Estimated by a model fitted to DFT

Compound, Space group, Case, Theory, Result
Si-I, -, one Fe atom in an interstitial position paired with one Fe atom in an interstitial position at nearest-neighbour distance, ML-HSE06, binding energy of the neutral pair 0.35 eV
beta-Si3N4, -, Zr_Si-H_i pair, ML-estimated HSE06, Fermi-level-dependent binding energy at the valence band's top 0.31 eV
"crystalline InGaZnO4, with Ga and Zn ordered in rows", -, nearest-neighbor pair of substitutional tungsten on the indium sublattice and substitutional magnesium on the indium sublattice, surrogate HSE06, binding energy of the complex formed via Mg_In(-1) + W_In(+2) → Mg_In–W_In(+1) 0.76 eV
Si2N2O, Cmc21, "interstitial ruthenium diffusion, orthorhombic, charge +1", ML-estimated r2SCAN, migration barrier 0.62 eV